Output of a DFT surrogate.

In7 Pt3 [Im-3m] by ML-r²SCAN => vibrational free energy (1000 K) -505 meV/atom
Bi2 Ca4 S1 [I4/mmm] by ML-r2SCAN+rVV10 => vibrational free energy (1000 K) -468 meV/atom
Fe2 O13 Sn2 Sr8 [C2/m] by ML-r2SCAN+U => vibrational free energy (1000 K) -304 meV/atom
Ca8 Cl1 P5 [I-4] by ML-r²SCAN => vibrational free energy (1000 K) -362 meV/atom
Al72PO72N23 [P3m1] by ML-r²SCAN => vibrational free energy (1000 K) -98 meV/atom
SrMnS2 [P21/c] by ML-r2SCAN+rVV10 => vibrational free energy (1000 K) -384 meV/atom
Ba1 Ge1 Mg1 [P4/nmm] by ML-r²SCAN => vibrational free energy (1000 K) -453 meV/atom
F15 O2 Ru2 Sr4 Y1 [P-1] by ML-r²SCAN => vibrational free energy (1000 K) -295 meV/atom
Ni1 O8 P2 Sn1 [P2_1/m] by ML-r2SCAN+U => vibrational free energy (1000 K) -145 meV/atom
C1 Te2 Y4 [Im-3m] by ML-r²SCAN => vibrational free energy (1000 K) -420 meV/atom
Li2MgGeTe4 [I-42m] by ML-r2SCAN+rVV10 => vibrational free energy (1000 K) -433 meV/atom
BeHgSi2P4 [I-4] by ML-r²SCAN => vibrational free energy (1000 K) -257 meV/atom
H6 Mn2 O6 Si4 [P2_1/c] by ML-r2SCAN+U+rVV10 => vibrational free energy (1000 K) -82 meV/atom
Be2 S3 Zn1 [Cc] by ML-r²SCAN => vibrational free energy (1000 K) -224 meV/atom
Sr4B2ON4 [Cmce] by ML-r²SCAN => vibrational free energy (1000 K) -247 meV/atom
La2NSF [I-4m2] by ML-r²SCAN => vibrational free energy (1000 K) -340 meV/atom
Mg8 Nb7 O24 V1 [Pnma] by ML-r²SCAN => vibrational free energy (1000 K) -188 meV/atom
C2 Ca1 N2 O2 [C2/c] by ML-r²SCAN => vibrational free energy (1000 K) -104 meV/atom
Ag2 Ga2 Mg3 Se2 Te5 [P2_1] by ML-r2SCAN+rVV10 => vibrational free energy (1000 K) -469 meV/atom
Br8 Sr1 Tl6 [Fm-3m] by ML-r2SCAN+rVV10 => vibrational free energy (1000 K) -644 meV/atom
Fr1 O1 Sc1 [I4/mmm] by ML-r2SCAN+rVV10 => vibrational free energy (1000 K) -411 meV/atom
Ca1 Ga6 Sc1 Y1 [R-3] by ML-r²SCAN => vibrational free energy (1000 K) -421 meV/atom
Cs1 H2 N1 O3 S1 [P2_1/c] by ML-r²SCAN => vibrational free energy (1000 K) -132 meV/atom
Ge5 Mo1 Ni3 Zn6 [P6_322] by ML-r²SCAN => vibrational free energy (1000 K) -405 meV/atom